Estimated by a model fitted to DFT

o-HfO2 (space group Pca2_1, #29), complex formed by a copper interstitial defect and tellurium incorporated on the oxygen sublattice
functional: ML-hybrid DFT (HSE06)
binding energy (positive if they attract) (Fermi level at the conduction band's bottom): 0.61 eV

alpha-Al2O3 (space group R-3c), Ta on Al's site next to interstitial Mn
functional: ML-predicted hybrid DFT (HSE06)
binding energy (positive if they attract) (Ta_Al(0) + Mn_i(-1) → Ta_Al–Mn_i(-1)): 1.79 eV

baddeleyite (ZrO2), complex formed by a copper interstitial defect and titanium incorporated on the zirconium sublattice
functional: surrogate hybrid DFT (HSE06)
binding energy (positive if they attract) (Ti_Zr(-1) + Cu_i(-1) → Ti_Zr–Cu_i(-2)): 0.26 eV

diamond cubic Si (space group Fd-3m, #227), complex formed by a substitutional selenium atom and a substitutional silver atom
functional: estimated hybrid DFT (HSE06)
binding energy (positive if they attract) (Ag_Si(0) + Se_Si(+2) → Ag_Si–Se_Si(+2)): 1.24 eV

3C-SiC, complex formed by oxygen incorporated on the carbon sublattice and gold incorporated on the carbon sublattice
functional: ML-predicted hybrid DFT (HSE06)
binding energy (positive if they attract) (Au_C(-2) + O_C(+1) → Au_C–O_C(-1)): 2.83 eV

hexagonal GaN, complex formed by a chromium interstitial defect and iodine incorporated on the nitrogen sublattice
functional: ML-estimated hybrid DFT (HSE06)
binding energy (positive if they attract) (I_N(+2) + Cr_i(0) → I_N–Cr_i(+2)): 0.4 eV